Approximate values from a learned model (not first-principles results).

formula; space group; functional; formation energy [eV/atom]
WGaAlS5; R3m; ML-HSE06; -0.83